Estimated by a model fitted to DFT

Compound; Functional; Remark; Interface separation energy [J m⁻²]
LuRh₂ (100) (Fd3̄m)/NiAs (101̄0) (P6₃/mmc) stack; ML-predicted r²SCAN+rVV10; -; 3.6
Ta (100) (Im3̄m)/Cu₃PSe₄ (110) (Pmn2₁) stack; ML-predicted r²SCAN+rVV10; this method failed a lab check: work of separation; 3.5
CdP₂ (110) (Pna2₁)/GaN (101̄0) (P6₃mc) stack; ML-predicted r²SCAN+rVV10; -; 1.1
NbRh₃ (111) (Pm3̄m)/CaGa₄O₇ (100) (C2/c) stack; ML-predicted r²SCAN+rVV10; this method failed a lab check: work of separation; 2.5
Hf (101̄0) (P6₃/mmc)/Ca₄Sb₂O (001) (I4/mmm) stack; ML-predicted r²SCAN+rVV10; this method failed a lab check: work of separation; 1.5
HfMo₂ (100) (Fd3̄m)/YSi (001) (Cmcm) stack; ML-predicted r²SCAN+rVV10; -; 3.4
Ru₅Si₃ (010) (Pbam)/SrSn (001) (Cmcm) stack; ML-predicted r²SCAN+rVV10; -; 2
Nb (110) (Im3̄m)/FeNi (001) (P4/mmm) stack; ML-predicted r²SCAN+rVV10; -; 4.3
MoC (101̄0) (P6̄m2)/ZrGe₂ (010) (Cmcm) stack; ML-predicted r²SCAN+rVV10; -; 3.7
ThSe (100) (Fm3̄m)/ZrN (100) (Fm3̄m) stack; ML-predicted r²SCAN+rVV10; -; 1
Cmcm CrB(111) on Pm-3m BaSnO3(110); ML-predicted r²SCAN+rVV10; this method failed a lab check: work of separation; 2.2